Estimates, from a fitted model

# ML-estimated thermal conductivity [W/mK]
Ta1.99Sb0.01O5 4.36
FeAl2 [Fddd, no. 70] 9.3
Zn0.94Mn0.06Se 6.6
Pr2Yb2Lu2Si6O21 3.62
K9BiS6 0.86
N0.7In0.3 15.7
Rb4SnBr6 0.391
CaFe2P12 7.0
K2Pt0.2N0.8C2 1.78
BeCr5S8 3.23
La7O12 3.84
Cu3NbS3.11Se0.89 2.98
In5AgO8 6.6
AuNiBi 13.8
AsH 3.93
Yb2Sn0.12Ir1.88O7 3.90
TlWBr7 0.57
Na2Zr3O7 [P21/m, no. 11] 3.50
K3Al4Br15 0.61
Cs2KHoF6 1.14
Ca2RuS4 1.91
Zn0.99Ga0.01O 30.6
CdTm2Te4 1.25
NaAgSe 0.78